Machine-learning estimates for materials that may not exist (not calculations).

1. BiInTaO6 (No. 102): ML-r²SCAN average interband dielectric loss factor ε″ over the 800–2500 nm band 1.1
2. MgTi6Zn5 (No. 65): ML-r²SCAN absorption cross section per particle volume (C_abs/V) for a small sphere immersed in water, 700 to 1350 nm 4.24 μm²/μm³
3. LaAu2Zn3 (No. 62): ML-r²SCAN reflectance at 633 nm 61.5 %
4. YScTeO6 (No. 163): ML-HSE06 reflectance in the transparent region below the gap 0.095